Estimates from a network trained on simulations (not simulated directly).

* Ba5Sm8Zn4O21 (I4/m): ML-r2SCAN+U hole mass (along c) 1.38 m_e
* Ru3In4Tl6Ba13O39 (P21/m, #11): ML-DFT (r2SCAN) volume 15.0 Å³/atom
* Y2Rh5Ge2Bi (P21/m, #11): ML-DFT (r2SCAN) daylight through a 10 nm film 27.5 %
* Sc3Co4Sb4 (Immm): ML-DFT (r2SCAN) elastic constant (C11) 179 GPa
* α-Al (100)/orthorhombic CrB (111) stack, lattice match 3: ML-r2SCAN+rVV10 contact potential -0.83 eV
* Rh3PdNi4La9Ba3 (P1, #1): ML-DFT (r2SCAN) Poisson ratio 0.338
* Pt2PdAlLa2 (P-6m2, #187): ML-DFT (r2SCAN) permittivity at 633 nm (ε1) -2.9
* Al6NbZr (P4/mmm, #123): ML-r2SCAN+rVV10 elastic constant (C12) 98 GPa
* SnAg2BaTeO3 (P1, #1): ML-r2SCAN+rVV10 predicted least direct gap with spin-orbit coupling 1.07 eV
* SrK2SiSe4 (I-42m, #121): ML-r2SCAN shifted to the HSE06 gap predicted onset above band gap 0.516 eV
* Ta4H9Br2ClO2 (P212121): ML-r2SCAN+rVV10 shifted to the HSE06 gap efficiency of an ideal solar cell 0.5 μm thick by direct absorption 21.2 %
* GeNb3S6 (P63/mcm, #193): ML-DFT (r2SCAN) elastic constant (C11) 191 GPa